# ML estimates

We ran ML-r2SCAN+rVV10 on Na(AsF₆)F (Pnma) and found that its estimated bandgap is 2.77 eV.
When a hexagonal NbN(101̄1)/KDyS₂(101̄4) stack is calculated with ML-r2SCAN+rVV10 with HSE06 band edges (remark: this method failed a lab check; 4f levels left out), the electron injection barrier is 0.42 eV.